ML-r²SCAN predicts that Pt2Ge on 4H-SiC(0001) has a specific interface energy γ_i of 0.6 J m⁻².
ML-r2SCAN+U and HSE06 predicts that VCs2F6 (space group Immm, #71) has an ε(0) of 5.8.